# Values estimated by a neural network for materials that may not exist (not first-principles results)

[ML-DFT-r2SCAN] YNi2Ga2 (I4/mmm): plasma frequency = 5.36 eV
[ML-DFT-HSE06] Al3InSi12N20 (P2_1, monoclinic): energy of formation = -1.15 eV/atom
[ML-DFT-r2SCAN] Ca5Au4Ge (P-1, triclinic): plasma frequency = 3.28 eV
[ML-r²SCAN with HSE06's shift] a-In-Sb-La (13 at.% Sb and 5 at.% La, balance In) (remark: a learned potential made the glass; this method failed a lab check): predicted Tauc gap = 0.95 eV
[ML-r²SCAN+U] MgCoSnF6 (P312): mean electron mass = 21.4 m_e
[ML-DFT-r2SCAN] Y2Pt4Zn5 (Fmmm, orthorhombic): plasma frequency = 3.52 eV
[ML-HSE06, on the structure from r²SCAN+U] PtZrReO6 (P4_2nm, tetragonal): electronic permittivity = 6.82
[ML-r²SCAN+rVV10] C6H8CdCl2N2 (P2_1/m, monoclinic): hole mass = 3.11 m_e
[ML-r²SCAN+rVV10 with HSE06 band edges] Pna21 CdP2(100) on P212121 Ag2GeO3(001): valence offset (film less substrate) = 0.50 eV
[ML-DFT-r2SCAN] ScTi2GeN2(10-11) surface (P6_3mc, hexagonal): work function = 3.52 eV
[ML-r²SCAN+rVV10 with HSE06 band edges] Ni(001) on a LaAlO3(10−10) (rhombohedral perovskite structure) substrate: electron barrier = 1.97 eV
[ML-HSE06 with spin–orbit coupling] junction between InGaSb (31.25% In) and In0.0625Al0.9375As0.375Sb0.625 grown on In0.125Al0.875Sb(001) (remark: this method failed a lab check): electron barrier from the first layer into the second = 0.41 eV
[ML-DFT-HSE06] LiAgF4(301) surface (I4/mcm, tetragonal), from the bulk band edges: ionization energy = 10.62 eV
[ML-DFT-r2SCAN] LaCrTiO6 (P-1), (010) surface: ionization energy = 5.62 eV
[an ML model of the study of a defect (r²SCAN, against HSE06's band edges, with one trapped carrier's self-interaction removed)] Ca4MgO5 (I4), interstitial Cu (remark: further charges may be stable): defect's formation energy in mid-gap, under the growth that favours it = 3.85 eV
[ML-DFT-HSE06] Ca3Al2P4 (C2/c), Mg on Al's site (remark: further charges may be stable): transition level above valence band (0/-1) = 0.01 eV
[ML-r²SCAN+U, with HSE06's ε∞] RuSb12O20 (I23, cubic): static permittivity = 34.6
[ML-DFT-r2SCAN] LaNiPtN (P4/nmm): shear modulus = 48.9 GPa
[an ML model of a dielectric-dependent hybrid with spin–orbit coupling] junction between CaHf0.75Sn0.25O3 and BaSn0.25Ti0.75O3 grown on PrScO3(001) (remark: this method failed a lab check): hole barrier from the first layer into the second = -0.56 eV
[ML-DFT-r2SCAN] Hf dissolved in Ti at 550 K: free energy of segregation to grain boundaries = -0.15 eV
[ML-DFT-r2SCAN] Re dissolved in Ta at 450 K: free energy of segregation to grain boundaries = -0.17 eV
[ML-r²SCAN+rVV10] a-Sr-Ge-In (22 at.% Ge and 20 at.% In, balance Sr) (remark: a learned potential made the glass): density = 4.08 g/cm³
[ML-DFT-r2SCAN] GdTi2Ga2 (P4/nmm): bulk modulus = 93 GPa
[ML-DFT-r2SCAN] Ru (P63/mmc), dilute In solute: heat of solution from its element = 1.22 eV
[ML-r²SCAN+rVV10] Sc(0001) on a NiGe(210) (MnP structure) substrate (remark: this method failed a lab check): work of separation = 3.45 J/m²
[ML-r²SCAN+rVV10] TaSe2–single-layer SnSe2 interface: unrelaxed work of separation = 0.24 J/m²
[ML-r²SCAN+rVV10] Cs3UNp2S6 (C2/m): bulk modulus = 44.4 GPa
[ML-r²SCAN+rVV10] Bi2TeSe6(001) surface (C2, monoclinic): work function = 5.24 eV
[ML-r²SCAN with HSE06's shift] glassy La-Al-Ta-Si-O (cation ratio La:Al:Ta:Si = 31:31:22:16) (remark: a learned potential made the glass; this method failed a lab check): predicted Tauc gap = 5.39 eV
[ML-DFT-r2SCAN] YHf2PtRe5 (Cmcm), (101) surface: surface energy = 2.70 J/m2
[ML-DFT-r2SCAN] glassy Te-Se-Ge-S (29 at.% Se, 19 at.% Ge and 18 at.% S, balance Te) (remark: a learned potential made the glass): static dielectric constant = 13.4
[ML-r²SCAN+rVV10 with HSE06 band edges] I4/mmm MoSi2(101) on R-3m Ge4As2Te7(0001) (remark: this method failed a lab check): electron barrier = 0.09 eV